Estimates, from a fitted model

Columns: ML-estimated Debye temperature [kelvin]; ML-estimated thermal conductivity λ [W m⁻¹ K⁻¹]; ML-estimated Young's modulus [GPa]; ML-estimated volume per atom [Å^3]
SbI2.97Co0.03: 108 0.486 17 41.9
Ba0.7Sr0.3Pb3: 129 10.5 45 32.6
Pr₂Pt₃B: 212 13.9 110 18.48
F: 157 2.33 9 15.15
KY₂: 178 6.8 21 42.6
Sr₀.₉₈Pd₀.₀₂MgSn: 269 1.77 65 29.5
LaCl2: 217 3.23 40 28.2
Ca₀.₄₈Sr₀.₅₂PPd₃ (Pnma): 229 14.5 110 17.21
HfMn₂Hg₄ (I4/mmm): 192 9.2 100 19.36
GeHfPd: 336 4.61 210 16.68
H₁₁C₆SeO: 244 2.07 11 9.50
Mo₃.₉₆Ru₀.₀₄Re₂Te₈ (R3̄): 163 2.90 50 24.6
PrMn₂As₂: 273 3.13 90 20.4
Nb₀.₁Fe₂.₉: 461 37.9 210 12.07
Zr₂Fe₀.₁₅Au₀.₈₅: 238 10.9 120 20.4
Ba₄GaOP₃: 233 0.99 60 28.5
Nb₃ScS₆: 410 4.91 140 18.56
CsAl2Au3: 171 11.3 60 22.7
CeNiSe: 246 2.34 90 20.5
LaNaSb₂: 218 10.0 56 29.9
KP₂: 244 1.59 23 27.4
YCdCu₄ (F4̄3m): 294 36.8 120 15.65
LaSi2Mo2C: 425 16.1 250 16.23
Ti15ReRu9: 424 24.5 230 15.05
VSi₃Ni₄: 411 8.4 190 11.64
Sr₂CuTe₀.₈₄W₀.₁₆O₆: 394 2.55 140 12.47
VNb₂: 291 23.8 100 16.74
VPt₂Si₃: 352 5.2 200 14.39
Sn₃Os₂: 277 3.77 180 19.17
CaBe13: 1061 55 220 9.91
Fe₀.₁₂Ni₀.₈₈: 458 112 220 11.02
BaGeSe₂: 193 0.98 44 29.9